Machine-learning estimates, not calculations

ML-estimated r2SCAN+rVV10 gives K(110) deposited on Ti-terminated 211 MAX-type Ti$_2$AlC(0001) (remark: this method has passed no lab check, and failed one on pairs that react) an interfacial work of separation of 0.92 J/m2. ML-estimated r2SCAN+rVV10 predicts that tetragonal AcOCl(001) with an orthorhombic SrZrO$_3$(001) overlayer has an interfacial work of separation of 0.73 J/m2. ML-estimated r2SCAN+rVV10 gives hexagonal TiSe(10$\bar{1}$0) with a body-centered tetragonal In(101) overlayer an interfacial work of separation of 0.79 J/m2. ML-estimated r2SCAN+rVV10 gives anti-ThCr2Si2-type Gd$_2$BiO$_2$(001) with a monoclinic ZrTe$_3$(10$\bar{1}$) overlayer an interfacial work of separation of 2.36 J/m2. ML-estimated r2SCAN+rVV10 predicts that cubic BP(110) with a cubic SrSe(100) overlayer has an interfacial work of separation of 0.41 J/m2. ML-estimated r2SCAN+rVV10 gives Sn(100) deposited on trigonal boria-type B$_2$O$_3$(01$\bar{1}$1) (remark: this method failed a lab check: a work of adhesion's change between two substrates) an interfacial work of separation of 0.25 J/m2. ML-estimated r2SCAN+rVV10 predicts that orthorhombic LaInO$_3$(100) with a hexagonal Sc$_5$Ge$_3$(10$\bar{1}$0) overlayer (remark: this method failed a lab check: work of separation) has an interfacial work of separation of 3.31 J/m2. ML-estimated r2SCAN+rVV10 predicts that hexagonal YCu$_5$(11$\bar{2}$1) with an AlB2-type YbSi$_2$(11$\bar{2}$0) overlayer has an interfacial work of separation of 2.45 J/m2. ML-estimated r2SCAN+rVV10 gives rhombohedral CuAlO$_2$(01$\bar{1}$2) with a cubic BaNbO$_3$(100) overlayer (remark: this method failed a lab check: work of separation) an interfacial work of separation of 1.6 J/m2. ML-estimated r2SCAN+rVV10 predicts that C2/m NbTe2(10-1) on Cmcm ZrSi(001) has an interfacial work of separation of 1.05 J/m2. ML-estimated r2SCAN+rVV10 predicts that Li(110) deposited on B-terminated aluminium diboride-type ScB$_2$(11$\bar{2}$1) (remark: this method has passed no lab check, and failed one on pairs that react) has an interfacial work of separation of 2.68 J/m2. ML-estimated r2SCAN+rVV10 gives tetragonal ZrO$_2$(001) with a tetragonal MoO$_2$(001) overlayer (remark: this method failed a lab check: work of separation) an interfacial work of separation of 2.34 J/m2. ML-estimated r2SCAN+rVV10 gives tetragonal Mo$_5$Si$_3$(100) with a cubic Ni$_3$Ge(100) overlayer an interfacial work of separation of 5.35 J/m2. ML-estimated r2SCAN+rVV10 predicts that triclinic HfZrO$_4$(001) [baddeleyite (001)] with an α-Ta(100) overlayer (remark: this method failed a lab check: work of separation) has an interfacial work of separation of 2.41 J/m2. ML-estimated r2SCAN+rVV10 gives Rh(111) deposited on SnO2-terminated cubic perovskite-type BaSnO$_3$(001) (remark: this method failed a lab check: a work of adhesion's change between two substrates) an interfacial work of separation of 1.98 J/m2. ML-estimated r2SCAN+rVV10 gives Pm-3n Nb3Te(111) on R-3m Bi2Te3(0001) (remark: this method failed a lab check: work of separation) an interfacial work of separation of 2.11 J/m2.